Surrogate-model predictions

estimated DFT-HSE06 predicts that a Sr-on-Zr substitution next to the H interstitial in hafnium zirconate (space group #7) (chemically ordered alloy) has a binding energy (positive if they attract) (Sr_Zr(-2) + H_i(+1) → Sr_Zr–H_i(-1)) of 0.49 eV.